These calculated values have been blurred a little, so none is exact

diamond cubic Si, complex of the Li interstitial and substitutional In (Li_i–In_Si); approximate HSE; pairing energy (neutral defects, > 0 is attractive) 2.1 eV